Estimated by a model fitted to DFT

Migration of the zirconium interstitial in diamond-cubic silicon (Fd-3m) (1+ charge state) was studied in estimated HSE06 hybrid DFT, where its migration barrier equals 2.39 eV. Within ML-HSE06 hybrid DFT, a tungsten-for-yttrium substitution neighboring an interstitial nitrogen atom in bixbyite yttrium oxide is found to have a binding energy E$_b$ for (W$_\text{Y}$-N$_\text{i}$)$^{-}$ formed from W$_\text{Y}^{+}$ + N$_\text{i}^{2-}$ (positive means attraction) of 1.97 eV. Within ML-estimated HSE06 hybrid DFT, a lithium-for-boron substitution neighboring an oxygen-for-nitrogen substitution in BN (boron nitride) (F-43m) is found to have a binding energy E$_b$ for (Li$_\text{B}$-O$_\text{N}$)$^{-}$ formed from Li$_\text{B}^{2-}$ + O$_\text{N}^{+}$ (positive means attraction) of 3.14 eV. Within estimated r2SCAN meta-GGA, the arsenic–vacancy pair moving on the tellurium sublattice in zinc blende ZnTe (F-43m) (3+ charge state) is found to have a migration barrier of 1.29 eV. An iron-for-hafnium substitution neighboring an interstitial copper atom in monoclinic hafnium oxide was studied in ML-HSE06 hybrid DFT, where its binding energy E$_b$ for (Fe$_\text{Hf}$-Cu$_\text{i}$)$^{0}$ formed from Fe$_\text{Hf}^{-}$ + Cu$_\text{i}^{+}$ (positive means attraction) equals 1.02 eV. Within ML-HSE06 hybrid DFT, a bromine-for-tellurium substitution neighboring a tungsten-for-cadmium substitution in zinc blende cadmium telluride (F-43m) is found to have a binding energy E$_b$ for (Br$_\text{Te}$-W$_\text{Cd}$)$^{3+}$ formed from Br$_\text{Te}^{+}$ + W$_\text{Cd}^{2+}$ (positive means attraction) of -0.51 eV. F on O's site next to interstitial Cu in HfSiO4 (I41/amd) was studied in ML-HSE06 hybrid DFT, where its binding energy E$_b$ for (F$_\text{O}$-Cu$_\text{i}$)$^{3+}$ formed from F$_\text{O}^{+}$ + Cu$_\text{i}^{2+}$ (positive means attraction) equals -0.78 eV. N on Si's site next to Sb on Si's site in zinc-blende SiGe (F-43m) (an ordered alloy) was studied in surrogate HSE06 hybrid DFT (remark: shallow levels aren't counted), where its (+/0) level relative to the valence band maximum equals 0.33 eV. An arsenic-for-silicon substitution neighboring a selenium-for-carbon substitution in 4H-silicon carbide was studied in ML-predicted HSE06 hybrid DFT, where its binding energy E$_b$ for neutral defects (positive means attraction) equals 0.8 eV. Within surrogate r2SCAN meta-GGA, migration of the tungsten interstitial in corundum alumina (R-3c) (4+ charge state) is found to have a migration barrier of 4.08 eV. Be migration by the interstitial mechanism in SiO2 (P3221) (α-quartz, charge 0) was studied in ML-estimated r2SCAN meta-GGA, where its migration barrier equals 1.4 eV. Within estimated r2SCAN meta-GGA, migration of the bromine interstitial in hexagonal lanthanum oxide (P-3m1) (1- charge state) is found to have a migration barrier of 1 eV. Within surrogate HSE06 hybrid DFT, substitutional oxygen neighboring the carbon self-interstitial in C (carbon) (Fd-3m) (remark: shallow levels aren't counted) is found to have a (+/0) level relative to the valence band maximum of 1.33 eV. A carbon-for-gallium substitution neighboring an yttrium-for-gallium substitution in wurtzite gallium nitride was studied in ML-HSE06 hybrid DFT, where its binding energy E$_b$ for Fermi level at the valence band maximum (positive means attraction) equals 0.79 eV. A silver-for-gallium substitution neighboring a silver-for-gallium substitution in CuAu-I ordered InGaAs$_2$ (P-4m2) (ordered alloy phase) was studied in ML-HSE06 hybrid DFT, where its binding energy E$_b$ for (Ag$_\text{Ga}$-Ag$_\text{Ga}$)$^{2-}$ formed from Ag$_\text{Ga}^{-}$ + Ag$_\text{Ga}^{-}$ (positive means attraction) equals 0.02 eV. A scandium-for-tin substitution neighboring a vacancy on the oxygen sublattice in rutile tin dioxide (P4$_2$/mnm) was studied in ML-predicted HSE06 hybrid DFT, where its binding energy E$_b$ for neutral defects (positive means attraction) equals 2.49 eV. Within ML-HSE06 hybrid DFT, a calcium-for-indium substitution neighboring an interstitial cobalt atom in bixbyite indium oxide (Ia-3) (remark: shallow levels aren't counted) is found to have a (2+/+) level relative to the valence band maximum of 1.23 eV. Within estimated HSE06 hybrid DFT, substitutional zinc neighboring substitutional zinc in diamond-cubic germanium (Fd-3m) is found to have a binding energy E$_b$ for Fermi level at the conduction band minimum (positive means attraction) of -1.45 eV. A beryllium-for-calcium substitution neighboring a silicon-for-fluorine substitution in fluorite calcium fluoride was studied in ML-estimated HSE06 hybrid DFT, where its binding energy E$_b$ for (Be$_\text{Ca}$-Si$_\text{F}$)$^{3-}$ formed from Be$_\text{Ca}^{-}$ + Si$_\text{F}^{2-}$ (positive means attraction) equals 1.32 eV. An arsenic-for-oxygen substitution neighboring an interstitial vanadium atom in cuprite cuprous oxide was studied in ML-HSE06 hybrid DFT, where its binding energy E$_b$ for (As$_\text{O}$-vanadium$_\text{i}$)$^{0}$ formed from As$_\text{O}^{-}$ + vanadium$_\text{i}^{+}$ (positive means attraction) equals 1.11 eV. An iron-for-titanium substitution neighboring an interstitial copper atom in tetragonal strontium titanate was studied in ML-estimated HSE06 hybrid DFT, where its binding energy E$_b$ for neutral defects (positive means attraction) equals 2.76 eV. The germanium–vacancy pair moving on the nitrogen sublattice in WC-type tantalum nitride (P-6m2) was studied in ML-predicted r2SCAN meta-GGA, where its migration barrier equals 5.3 eV. A sulfur-for-phosphorus substitution neighboring an interstitial manganese atom in zinc blende gallium phosphide was studied in ML-HSE06 hybrid DFT (remark: shallow levels aren't counted), where its (2+/+) level relative to the valence band maximum equals 0.77 eV. Migration of the iron interstitial in wurtzite zinc oxide (P6$_3$mc) (3+ charge state) was studied in ML-r2SCAN meta-GGA, where its migration barrier equals 0.85 eV.